Machine-learning estimates, not calculations

We ran ML-estimated HSE06 on substitutional Si on the Hf sublattice next to W substituting for Hf in ferroelectric orthorhombic HfO2 and found that its reaction energy gain for Si_Hf(-2) + W_Hf(-6) → Si_Hf–W_Hf(-8) is -0.93 eV.
We ran ML-HSE06 on the As-on-N substitution as a nearest neighbour of the C-on-N substitution in w-AlN and found that its Fermi-level-dependent binding energy at the conduction band's bottom is 0.11 eV.
We ran estimated HSE06 on In on C's site next to N on C's site in 4H-SiC (remark: shallow levels aren't counted) and found that its +2/+1 level, VBM-referenced is 0.58 eV.
We ran ML-estimated HSE06 on the 1NN complex of Br substituting for O with the As-on-O substitution in α-Al2O3 (remark: shallow levels aren't counted) and found that its thermodynamic charge transition level (+2/+1) from the valence band is 2.48 eV.
We ran ML-HSE06 on a Nb_Zr substitution beside a Mg_Zr substitution in monoclinic ZrO2 and found that its energy lowering upon pairing, Mg_Zr(0) + Nb_Zr(+1) → Mg_Zr–Nb_Zr(+1) is 0.18 eV.